Estimates for ideal, clean interfaces

Q: What does surrogate r²SCAN+rVV10 give for P6/mmm NbB2(11-20) on P-3m1 Ta2C(01-11)?
A: The work of separation (WoS) is 4.14 J/m2.

Task: estimate the surrogate r²SCAN+rVV10 result for Fm-3m ThSe(100) on P-3m1 Ag2BaS2(10-11) (remark: this method failed a lab check: work of separation).
Answer: work of separation (WoS) 0.86 J/m2

Q: What does surrogate r²SCAN+rVV10 give for Pm-3m Fe4N(111) on R-3m Bi(0001)?
A: The work of separation (WoS) is 1.91 J/m2.

Q: What does surrogate r²SCAN+rVV10 give for the V(110)/RuB₂(110) interface (remark: this method has passed no lab check, and failed one on pairs that react)?
A: The interfacial cleavage energy is 5.43 J/m2.

Q: What does surrogate r²SCAN+rVV10 give for Pm-3m FeNi3(100) on P41212 TeO2(100) (remark: this method failed a lab check: work of separation)?
A: The work of separation (WoS) is 2.29 J/m2.

Q: What does surrogate r²SCAN+rVV10 give for the YN(100)/Ca₄P₂O(001) interface?
A: The work of separation (WoS) is 0.74 J/m2.

Q: What does surrogate r²SCAN+rVV10 give for the Y₂C(0001)/NbBO₄(100) interface (remark: this method failed a lab check: work of separation)?
A: The work of separation (WoS) is 3.12 J/m2.

Task: estimate the surrogate r²SCAN+rVV10 result for Fm-3m NiSi2(111) on Pnma Pt3Ge2(100).
Answer: work of separation (WoS) 3.17 J/m2